Estimated by a model fitted to DFT

orthorhombic Si2N2O, C on N's site next to Ca on Si's site | ML-predicted HSE06 (remark: shallow levels aren't counted) | transition level above valence band (+2/+1): 0.84 eV
wurtzite BeO, first-neighbour pair formed by the N_i defect and interstitial Co | ML-HSE06 | binding energy (attraction positive) for Co_i(+2) + N_i(+2) → Co_i–N_i(+4): -2.08 eV
Al2O3, -2 state of Ni_Al–V_Al pair, corundum | ML-predicted HSE06 | migration barrier: 2.5 eV
α-quartz SiO2, Ca_Si substitution paired with selenium in place of one oxygen atom | surrogate HSE06 | charge-neutral pair binding energy: 3.86 eV
wurtzite AlN, C_N-Zn_Al complex | surrogate HSE06 (remark: shallow levels aren't counted) | transition level above valence band (+2/0): 1.11 eV
MgO (Fm-3m), Ti_Mg substitution paired with Zr on the Mg site | ML-HSE06 | fixed-charge binding energy for Ti_Mg(+1) + Zr_Mg(+1) → Ti_Mg–Zr_Mg(+2): 0.1 eV
3C-SiC (F-43m), F_i defect with substitutional B on the C site as its nearest neighbour | ML-HSE06 (remark: shallow levels aren't counted) | +2/+1 level, VBM-referenced: 0.32 eV
zinc-blende GaAs (F-43m), Al_Ga-V_As pair | estimated HSE06 (remark: shallow levels aren't counted) | +1/-1 level relative to the VBM: 0.83 eV